Approximate values: calculated results with some random noise added.

For a system consisting of the In2Se3-tet/arsenene vdW heterojunction (remark: this method failed a lab check: barrier for holes), the approximate r2SCAN+rVV10 with HSE06 band edges hole barrier from the lower sheet into the upper is about -0.2 eV.
The approximate DFT-HSE06 result for the migration barrier (along [0 0 1]) of Cu interstitial migration in GeO2 (P42/mnm, rutile, q = +2, unpaired electrons: 1) is 0.29 eV.
In the approximate DFT-r2SCAN description of N-vacancy-assisted migration of N-site As in Si2N2O (Cmc21, orthorhombic, q = +1) (remark: The program warned of excitonic_instability at the lowest form or on the highest hop, so an electronic state may not be the lowest; At the highest saddle the closed shell isn't the lowest electronic state), the top of the highest hop in which the guest moves is 4.30 eV.
We consider Cl as an interstitial at the interface of Ge on Si0.25Ge0.75(001) (1.59×10¹⁴ per cm²) (remark: another sort of site lies lower; the alloy is an ordered stand-in), for which the approximate DFT-HSE06 segregation energy (from the interior of Si0.25Ge0.75) is about 0.01 eV.
Result for substitutional P on Si site 1 of plane 5, with 4 Si nearest neighbors, in sample 11 of an amorphous Ti0.50Si0.50 contact to Si, approximate HSE06+SOC level, shift of the electron barrier: -0.59 eV.
Based on approximate DFT-r2SCAN, the unrelaxed work of separation for MnW on amorphous ZrO2 (remark: a learned potential made the glass) is estimated at about 3.4 J/m².
Question: For the interface of Ge0.1875Si0.8125 with Ge0.0625Si0.9375 on a (001) Si substrate, what is the electron barrier from the first layer into the second in approximate HSE06+SOC? Answer: about -0.02 eV.
Note on C interstitial migration in HfO2 (P21/c, monoclinic, q = +4): migration barrier (along [0 0 1]) with approximate DFT-HSE06 is about 0.79 eV.
For reference, the approximate HSE06+SOC segregation energy from the bulk for S for Si in plane 4 (site 8, with 4 Si as neighbours) at a contact of amorphous Ti0.50Si0.50 on Si, wide sample 7 is -1.0 eV.
The short answer is that the approximate DFT-r2SCAN metastable transition level above valence band (+5/+4) for substitutional S on the O site complexed with substitutional Zr on the Ga site in β-Ga2O3 (C2/m) (remark: S_O–Zr_Ga(+5) may not be converged; the host may rearrange around S_O–Zr_Ga(+5)) is -0.01 eV.
Density functional theory with approximate DFT-HSE06 puts the binding energy (positive if they attract) (between neutral defects) for C on Ga's site next to Si on Ga's site in wurtzite GaN (P63mc) at 0.1 eV.
Using approximate DFT-r2SCAN, we find that the unrelaxed work of separation for Pt3V deposited on ZrO2 (remark: a learned potential made the glass) is about 2.35 J/m².
For substitutional Sb on the As site at the Al0.5Ga0.5As/GaAs(001) interface (1.56 x 10^14 cm^-2), the partition energy (inside Al0.5Ga0.5As less inside GaAs) at the approximate DFT-HSE06 level of theory is 0.0 eV.
Density functional theory with approximate DFT-r2SCAN puts the binding energy (positive if they attract) (Mn_Ga(-1) + Li_i(+1) → Mn_Ga–Li_i(0)) for Mn on Ga's site next to interstitial Li in wurtzite GaN (P63mc) at about 1.03 eV.
The approximate HSE06+SOC prediction for the shift of the electron barrier of the Ga_Ge substitutional defect with 3 Ti, 1 Ge and 2 Si neighbours in the a-Ti0.33(Si,Ge)0.67 contact layer on Si0.5Ge0.5 (site 6 of sample 3) is 0.1 eV.
When Cu-vacancy-assisted migration of Cu-site Zn in Cu is treated with approximate DFT-r2SCAN, the activation energy of diffusion is 2.6 eV.
We consider Os in Ag at 450 K, for which the approximate DFT-r2SCAN segregation energy at the deepest site is 0.06 eV.
